Surrogate-model predictions

ferroelectric orthorhombic HfO2, Ta-for-Hf substitution complexed with a Lu-for-Hf substitution by ML-HSE06 (remark: shallow levels aren't counted) -> transition level above valence band (+1/0) 0.42 eV